Neural-network predictions for known or invented materials.

Crystal  Space group  Functional  Effective mass of electrons [m_e]
CrUNaRb4Br12  P21/c  ML-r2SCAN+U+rVV10  10
TeS2  C2/m  ML-r2SCAN+rVV10  0.4
Pb2Tl2Se3  C2/m  ML-r2SCAN+rVV10  0.23
Hg3GeSe2F6  P-3m1  ML-r2SCAN  0.6
AcBO3  Pnma  ML-r2SCAN  0.6
SnAg3F7  Cm  ML-r2SCAN  0.5
germanium(IV) sulfate  Pnnm  ML-HSE06 with spin-orbit coupling where it matters, over all directions  0.6
TlCr4VS8  Cm  ML-r2SCAN  6
Ag2Li6Rb4I9Br3  P3m1  ML-r2SCAN+rVV10  0.4
VNa3O3S  P1  ML-HSE06 with spin-orbit coupling where it matters, over all directions  7
W2SBr2  P42/mnm  ML-r2SCAN+rVV10  1.6
Zn5Ge4Ta2O18  P-1  ML-r2SCAN  0.4
Rb10Ca3H12Au2Cl2  R3  ML-r2SCAN+rVV10  1.2
SrMgAsF  R-3m  ML-r2SCAN+rVV10  0.4
C13H8Cl2N6O2  P-1  ML-r2SCAN+rVV10  7
Na2LiPaS4  P2/m  ML-r2SCAN  9
Sr2CaTeO6  R3m  ML-r2SCAN  0.5
Sc2YNa3S6  C2/m  ML-r2SCAN  0.7
MgCaS2  Pmma  ML-r2SCAN  0.5
ReRb2H9  P-62m  ML-r2SCAN  3
Mg5SrBr12  C2/m  ML-r2SCAN+rVV10  0.3
VFeSi2O6  R-3c  ML-r2SCAN+U  18
NpLi2SiTe4  P2/m  ML-r2SCAN+rVV10  4
Ni3Ca3GeO8  P-1  ML-r2SCAN  1.2
WCdBa2O6  I4/mmm  ML-r2SCAN  1.9
CaCuP2O7  C2  ML-r2SCAN+U  19
C30H36Cl4Cd2N6  P-1  ML-r2SCAN+rVV10  8
Al3LaTe6  P2  ML-r2SCAN+rVV10  0.7
Ni2OF2  P1  ML-r2SCAN  5
CdWSe3  R3  ML-r2SCAN  1.1
KLa2NaS4  Cmcm  ML-r2SCAN+rVV10  0.8
Ni2Sb2O7  Fd-3m  ML-r2SCAN  0.3